Estimates, from a fitted model

For each compound: ML-estimated average atomic volume [Å³]; ML-estimated formation enthalpy [eV/atom]
Rb4U3Mo3Te20 (P1): 34.1 -0.64
Zn3U2N4O20: 14.17 -1.31
ThB2S5: 19.68 -1.19
Li2NaU3Ir3O26: 16.25 -1.54
Th2Fe2Sn: 22.1 -0.34
PuSi3: 16.90 -0.48
Na4Th2W3O15: 13.81 -2.72
UP2Sr2O10: 14.55 -3.15